Surrogate-model predictions

We ran ML-predicted r2SCAN+rVV10 on cubic BN(110)/rhombohedral RbLaO$_{2}$(10$\bar{1}$4) and found that its work of separation (WoS) is 1.4 J/m2.
When cubic NbRh$_{3}$(111)/cubic Ca(110) is calculated with ML-predicted r2SCAN+rVV10, the work of separation (WoS) is 2.64 J/m2.
We ran ML-predicted r2SCAN+rVV10 on cubic Co$_{2}$FeAl(111)/orthorhombic SrGa$_{2}$Te$_{4}$(010) (remark: this method failed a lab check: work of separation) and found that its work of separation (WoS) is 1.3 J/m2.
We ran ML-predicted r2SCAN+rVV10 on the interface between Rh(001) and Sr-terminated SrVO$_{3}$(001) (cubic perovskite type) (remark: this method has passed no lab check, and failed one on pairs that react) and found that its interfacial cleavage energy is 1.43 J/m2.
We ran ML-predicted r2SCAN+rVV10 on Fm-3m Pd(100) on I-42d ZnSnAs2(110) (remark: this method failed a lab check: work of separation) and found that its work of separation (WoS) is 2.97 J/m2.
We ran ML-predicted r2SCAN+rVV10 on hexagonal Be(10-11) on top of tetragonal K2PtCl4(100) (remark: this method failed a lab check: work of separation) and found that its work of separation (WoS) is 0.22 J/m2.
When Pnma Ir2Si(001) on Pm-3n Nb3Sn(100) is calculated with ML-predicted r2SCAN+rVV10, the work of separation (WoS) is 4.39 J/m2.
We ran ML-predicted r2SCAN+rVV10 on cubic LaSe(100)/cubic Ca$_{4}$Al$_{6}$O$_{13}$(100) (remark: this method failed a lab check: work of separation) and found that its work of separation (WoS) is 1.19 J/m2.